(Ga,Na)Ox-inserted amorphous SiO₂/HfO₂ (inserted cations: 50% Ga, 50% Na) was studied in ML-DFT-r2SCAN (remark: a learned potential made the glass; this method failed a lab check; the HfO2 is largely crystalline), where its Vth shift equals -0.855 V. (Nb,Sc)Ox-inserted amorphous SiO₂/HfO₂ (inserted cations: 50% Nb, 50% Sc) was studied in ML-DFT-r2SCAN (remark: a learned potential made the glass; this method failed a lab check; the HfO2 is largely crystalline), where its Vth shift equals -0.110 V.